Estimated by a model fitted to DFT

Vacancy-mediated B diffusion on the Zn sublattice in zinc-blende ZnTe (F-43m, #216) (singly negative) was studied in ML-predicted HSE06, where its migration barrier equals 1.97 eV.
Within surrogate HSE06, Ba$_{Zn}$–Sn$_{Zn}$ in wurtzite zinc oxide (P6$_3$mc, #186) is found to have a binding energy for E$_F$ at the VBM (isolated defects minus complex) of 0.08 eV.
Within ML-estimated HSE06, As$_{S}$–N$_{S}$ in 2H-tungsten disulfide (P6$_3$/mmc, #194) is found to have a binding energy for E$_F$ at the CBM (isolated defects minus complex) of -0.25 eV.
Bi on Ge's site next to a vacancy of Ge in diamond-cubic Ge (Fd-3m) was studied in ML-HSE06, where its binding energy for E$_F$ at midgap (isolated defects minus complex) equals 1.48 eV.
P$_{O}$–Y$_{Zr}$ in monoclinic zirconia was studied in ML-predicted HSE06, where its binding energy for P$_{O}$ (q = +5) + Y$_{Zr}$ (q = -1) ⇌ (P$_{O}$-Y$_{Zr}$) (q = +4) (isolated defects minus complex) equals 1.28 eV.
Interstitial N (N$_{i}$) diffusion in 4H-silicon carbide (P6$_3$mc, #186) (triply positive) was studied in ML-estimated HSE06, where its migration barrier equals 2.29 eV.
P$_{O}$–V$_{O}$ in monoclinic hafnium oxide (P2$_1$/c, #14) was studied in ML-HSE06, where its binding energy for P$_{O}$ (q = +1) + V$_{O}$ (q = +2) ⇌ (P$_{O}$-V$_{O}$) (q = +3) (isolated defects minus complex) equals 0.88 eV.
Within ML-HSE06, As on O's site next to Ge on Y's site in cubic Y2O3 (Ia-3) (remark: shallow levels aren't counted) is found to have a (2+/+) charge transition level above the VBM of 2.25 eV.
Vacancy-mediated N diffusion on the F sublattice in orthorhombic yttrium fluoride (Pnma, #62) (triply negative) was studied in estimated HSE06, where its migration barrier equals 2.23 eV.
Within ML-estimated r2SCAN, interstitial Sb (Sb$_{i}$) diffusion in β-gallium oxide (C2/m, #12) (singly positive) is found to have a migration barrier of 0.56 eV.
Hf$_{In}$–Y$_{In}$ in bixbyite indium oxide (Ia-3, #206) was studied in estimated HSE06, where its binding energy for E$_F$ at the CBM (isolated defects minus complex) equals 0.07 eV.
Within estimated HSE06, Ge$_{Hf}$–S$_{O}$ in HfZrO$_4$ (HZO) (Pc, #7) (chemically ordered alloy) is found to have a binding energy for Ge$_{Hf}$ (q = 0) + S$_{O}$ (q = 0) ⇌ (Ge$_{Hf}$-S$_{O}$) (q = 0) (isolated defects minus complex) of 1.38 eV.
Within surrogate HSE06, Re$_{Ga}$–Ta$_{Ga}$ in InGaZnO$_4$ (IGZO) (P2/m, #10) (chemically ordered alloy) (remark: shallow levels aren't counted) is found to have a (5+/4+) charge transition level above the VBM of 1.28 eV.
As on N's site next to S on O's site in Si2N2O (Cmc21) was studied in surrogate HSE06 (remark: shallow levels aren't counted), where its (+/0) charge transition level above the VBM equals 1.65 eV.
Within ML-estimated HSE06, As$_{In}$–As$_{In}$ in zinc-blende indium phosphide is found to have a binding energy for As$_{In}$ (q = +1) + As$_{In}$ (q = +1) ⇌ (As$_{In}$-As$_{In}$) (q = +2) (isolated defects minus complex) of 0.34 eV.
Ge$_{Ga}$–Be$_{i}$ in wurtzite gallium nitride was studied in ML-HSE06, where its binding energy for Ge$_{Ga}$ (q = +1) + Be$_{i}$ (q = +2) + 2 e⁻ ⇌ (Ge$_{Ga}$-Be$_{i}$) (q = +1) (isolated defects minus complex) equals 0 eV.
Interstitial S (S$_{i}$) diffusion in zinc-blende aluminum arsenide (F-43m, #216) (net charge 0) was studied in surrogate HSE06, where its migration barrier equals 1.14 eV.
Within ML-predicted r2SCAN, vacancy-mediated K diffusion on the Cu sublattice in fcc copper (Fm-3m, #225) is found to have a migration barrier of 1.41 eV.
Within surrogate HSE06, a Ta atom occupying a Zn lattice site next to vanadium in an interstitial position in zinc-blende ZnS (F-43m, #216) is found to have a binding energy for Ta$_{Zn}$ (q = 0) + vanadium$_{i}$ (q = +1) ⇌ (Ta$_{Zn}$-vanadium$_{i}$) (q = +1) (isolated defects minus complex) of 0.74 eV.
C on Si's site next to interstitial Be in diamond cubic Si (Fd-3m) was studied in estimated HSE06, where its binding energy for C$_{Si}$ (q = 0) + Be$_{i}$ (q = 0) ⇌ (C$_{Si}$-Be$_{i}$) (q = 0) (isolated defects minus complex) equals 0.54 eV.
Within ML-predicted HSE06, As$_{Sc}$–N$_{O}$ in cubic scandium oxide (remark: shallow levels aren't counted) is found to have a (-/3-) charge transition level above the VBM of 4.91 eV.
Within ML-HSE06, Ca on Al's site next to Sc on Al's site in wurtzite AlN (P63mc) is found to have a binding energy for neutral defects (isolated defects minus complex) of 0.01 eV.
Within surrogate HSE06, C$_{Be}$–Te$_{O}$ in wurtzite beryllium oxide (remark: shallow levels aren't counted) is found to have a (2+/0) charge transition level above the VBM of 4.94 eV.
Within surrogate r2SCAN, N migration by the vacancy mechanism in LiTaO3 (R3c) (rhombohedral, on O's site, paired with a vacancy of O, charge -1) is found to have a migration barrier of 3.33 eV.
B$_{C}$–O$_{i}$ in cubic diamond (carbon) was studied in surrogate HSE06 (remark: shallow levels aren't counted), where its (-/3-) charge transition level above the VBM equals 5.12 eV.
Mn on Ce's site next to Sc on Ce's site in fluorite CeO2 was studied in surrogate HSE06 (remark: shallow levels aren't counted), where its (3+/2+) charge transition level above the VBM equals 0.55 eV.
F$_{O}$–P$_{O}$ in sapphire (alumina) was studied in ML-HSE06, where its binding energy for F$_{O}$ (q = +1) + P$_{O}$ (q = +1) ⇌ (F$_{O}$-P$_{O}$) (q = +2) (isolated defects minus complex) equals -0.01 eV.
Within surrogate HSE06, Fe$_{Ga}$–Se$_{P}$ in zinc-blende gallium phosphide (F-43m, #216) (remark: shallow levels aren't counted) is found to have a (+/0) charge transition level above the VBM of 0.3 eV.
Al on Si's site next to interstitial H in alpha-quartz SiO2 (P3221) was studied in ML-predicted HSE06, where its binding energy for Al$_{Si}$ (q = -1) + H$_{i}$ (q = -1) ⇌ (Al$_{Si}$-H$_{i}$) (q = -2) (isolated defects minus complex) equals -0.9 eV.
Within ML-predicted HSE06, interstitial C (C$_{i}$) diffusion in zinc-blende gallium arsenide (F-43m, #216) (doubly negative) is found to have a migration barrier of 1.1 eV.
Within surrogate HSE06, Na$_{Ti}$–V$_{Ti}$ in anatase (titanium dioxide) is found to have a binding energy for neutral defects (isolated defects minus complex) of 1.21 eV.
As$_{Sn}$–Be$_{i}$ in rutile tin dioxide was studied in ML-HSE06, where its binding energy for As$_{Sn}$ (q = -1) + Be$_{i}$ (q = +2) ⇌ (As$_{Sn}$-Be$_{i}$) (q = +1) (isolated defects minus complex) equals 2.01 eV.